ML estimates (not simulated directly).

Q: What does ML-r2SCAN give for amorphous Y₂O₃-doped Ta₂O₅ (17 mol% Y₂O₃) (remark: a learned potential made the glass)?
A: The static relative permittivity is 18.7.

Q: What does ML-r2SCAN give for amorphous Nb₂O₅-doped Y₂O₃ (15 mol% Nb₂O₅) (remark: a learned potential made the glass)?
A: The static relative permittivity is 20.0.

Task: estimate the ML-r2SCAN result for a-ZnO-Al₂O₃-ZrO₂ (molar ratio 45.5:19.8:34.7) (remark: a learned potential made the glass).
Answer: static relative permittivity 14.8

Task: estimate the ML-r2SCAN result for a-Ta₂O₅-SiO₂-Al₂O₃-TiO₂ (molar ratio 29.1:52.5:12.8:5.7) (remark: a learned potential made the glass).
Answer: static relative permittivity 8.7

Q: What does ML-r2SCAN give for amorphous Mo40Hf33Al27 oxide (remark: a learned potential made the glass)?
A: The static relative permittivity is 12.9.

Q: What does ML-r2SCAN give for a-Ta₂O₅-SiO₂-TiO₂ (22.6 mol% SiO₂ and 16.1 mol% TiO₂, balance Ta₂O₅) (remark: a learned potential made the glass)?
A: The static relative permittivity is 16.2.

Task: estimate the ML-r2SCAN result for amorphous Al63Mg19Co12Si6 oxide (remark: a learned potential made the glass).
Answer: static relative permittivity 8.9

Q: What does ML-r2SCAN give for a-Si₀.₈₁Y₀.₁₉O₁.₃₉N₀.₃₅ (remark: a learned potential made the glass)?
A: The static relative permittivity is 7.27.

Task: estimate the ML-r2SCAN result for amorphous Ti90Sr10 oxide (remark: a learned potential made the glass).
Answer: static relative permittivity 29.5

Task: estimate the ML-r2SCAN result for a-ZnO-WO₃-GeO₂-Ga₂O₃ (molar ratio 54.7:28.4:11.6:5.3) (remark: a learned potential made the glass).
Answer: static relative permittivity 11.4

Q: What does ML-r2SCAN give for amorphous S73Sn21Sr6 oxide (remark: a learned potential made the glass)?
A: The static relative permittivity is 7.39.

Task: estimate the ML-r2SCAN result for amorphous Si38Mg33B29 oxide (remark: a learned potential made the glass).
Answer: static relative permittivity 5.68